Machine-learning estimates, not calculations

We ran ML-predicted r2SCAN+rVV10 on Pm-3m TiRu(110) grown on F-43m GaP(100) (remark: this method failed a lab check: work of separation) and found that its work of separation is 3.32 J/m².

When the Pt3Sn(111)/TiO2(100) (rutile type) interface is calculated with ML-predicted r2SCAN+rVV10 (remark: this method failed a lab check: a work of adhesion's change between two substrates), the work of separation is 0.55 J/m².

We ran ML-predicted r2SCAN+rVV10 on Amm2 BaTiO3(100) on F-43m SiGe(110) and found that its work of separation is 1.27 J/m².

We ran ML-predicted r2SCAN+rVV10 on P4/nmm PaAs2(001) grown on Pm-3m Ba3SnO(111) and found that its work of separation is 1.35 J/m².

When P-3m1 La2O3(01-11) grown on C2/m AlNbO4(001) is calculated with ML-predicted r2SCAN+rVV10, the work of separation is 1.21 J/m².

We ran ML-predicted r2SCAN+rVV10 on R-3m Ca2AsI(10-14) on F-43m ScNiBi(100) and found that its work of separation is 1.44 J/m².

We ran ML-predicted r2SCAN+rVV10 on Cmc21 Bi2SiO5(100) on Pnma CaTiO3(010) and found that its work of separation is 1.68 J/m².

We ran ML-predicted r2SCAN+rVV10 on Cmmm Ta5B6(010) grown on I4/mcm Mo2B(101) and found that its work of separation is 5.76 J/m².

We ran ML-predicted r2SCAN+rVV10 on Fm-3m ThSe(100) grown on R3m GeTe(11-20) (remark: this method failed a lab check: work of separation) and found that its work of separation is 1.22 J/m².

When Cmcm NiB(111) on Pm-3m LaZn(110) is calculated with ML-predicted r2SCAN+rVV10, the work of separation is 2.95 J/m².

When I4/m Ti5Se4(110) grown on R-3m AgScO2(0001) is calculated with ML-predicted r2SCAN+rVV10 (remark: this method failed a lab check: work of separation), the work of separation is 1.08 J/m².

We ran ML-predicted r2SCAN+rVV10 on I4/mmm In(101) grown on Fm-3m AcH2(110) and found that its work of separation is 1.29 J/m².

When R-3m PdCoO2(0001) grown on Fm-3m ScB12(110) is calculated with ML-predicted r2SCAN+rVV10, the work of separation is 4.86 J/m².

When Fd-3m LuRh2(110) grown on I4_1md NbP(103) is calculated with ML-predicted r2SCAN+rVV10, the work of separation is 3.83 J/m².

When Fm-3m Co2FeAl(111) grown on C2/m BiSe2(10-1) is calculated with ML-predicted r2SCAN+rVV10 (remark: this method failed a lab check: work of separation), the work of separation is 2.94 J/m².

When P-3m1 Tm2O2S(0001) on Pnma Ca3AsN(110) is calculated with ML-predicted r2SCAN+rVV10, the work of separation is 1.17 J/m².